Estimates for ideal, clean interfaces

formula & theory & work of separation [J/m²] \\
\hline
L10 MnPt(110) on an orthorhombic LaRh(001) substrate & ML-estimated r2SCAN+rVV10 & 2.8 \\